Machine-learning estimates, not calculations

Cu(001) deposited on K2NiF4-type Sr2TiO4(001)
functional: surrogate r2SCAN+rVV10
remark: this method failed a lab check: a work of adhesion's change between two substrates
work of separation: 1.07 J/m²